Q: What does ML-DFT (r2SCAN) give for BaCu5As2 (Immm)?
A: The plasma frequency is 3.97 eV.

Q: What does an ML model of a dielectric-dependent hybrid + spin-orbit coupling give for a Sr0.5Pb0.5Zr0.75Ti0.25O3/bismuth scandate heterostructure on a (001) BaSnO3 substrate (remark: this method failed a lab check)?
A: The VBO (Sr0.5Pb0.5Zr0.75Ti0.25O3 − BiScO3) is 0.12 eV.

Q: What does ML-DFT (r2SCAN) give for calcium thulium vanadium oxide (Ca2TmVO6) (P21/c, #14) (calculated at 300 K)?
A: The κ_L (isotopically pure) is 2.67 W/(m·K).

Q: What does ML-r2SCAN with HSE06 band edges give for a missing O atom (VO) in BaSn(AsO4)2 (P-3, #147) (defect formation energy minimized over growth conditions) (remark: further charges may be stable)?
A: The ΔH_f (E_F = E_VBM + E_g/2) is 0.92 eV.

Task: estimate the ML-DFT (r2SCAN) result for Sb4MoP8Ru2Rh9 (R-3m, #166).
Answer: bulk modulus 184 GPa

Q: What does ML-r2SCAN+rVV10 give for ordered YGa0.5Al0.5O3 (P21/c, #14)?
A: The predicted energy band gap is 5.68 eV.

Task: estimate the ML-r2SCAN+rVV10 result for K2PuI4Cl2 (C2/m, #12).
Answer: effective mass of a hole (m*_h) 1.49 mₑ

Task: estimate the ML-r2SCAN+U result for strontium nickel fluoride (Sr2NiF8) (I-42m, #121).
Answer: predicted energy band gap 1.42 eV

Q: What does ML-hybrid DFT (HSE06) give for a (11-20)-oriented HgAl4Sb4S surface (R3m, #160) (from the bulk band edges)?
A: The valence band maximum below the vacuum level is 5.15 eV.

Task: estimate the ML-DFT (LDA) result for the (110) surface of Rb6Ba15Sr3Ge14 (I-4m2).
Answer: γ_surf 0.47 J/m^2

Q: What does ML-r2SCAN+rVV10, averaged at 300 K give for ordered Cd0.8Zn0.2Se (I-4, #82)?
A: The avg. m_h* is 0.74 mₑ.

Task: estimate the ML-r2SCAN+rVV10 result for YRh2(111) on top of copper germanide (100) (remark: this method failed a lab check).
Answer: work per unit area to separate the interface into two free surfaces 3.05 J/m^2